According to ML-DFT-r2SCAN, zirconia covered by crystalline Cd3Al, interfacial oxygen 2 nm⁻² (remark: a learned potential made the glass; this method failed a lab check) has a Φ_m,eff of 3.96 eV.
According to ML-r2SCAN+rVV10, Al2RhSe5 (space group No. 11) has a formation enthalpy of -0.75 eV atom⁻¹.
At the ML-DFT-r2SCAN level, the Au_Zr + Zr_Au antisite pair in Zr3Au5 (space group No. 123) (charge: 0) shows a swap energy ΔE_swap for two nearby atoms of 1.70 eV.
At the ML-DFT-r2SCAN level, Li2ZrO3 (space group P-1) (at 300 K) shows a κ_L (isotopically pure) of 2.83 W m-1 K-1.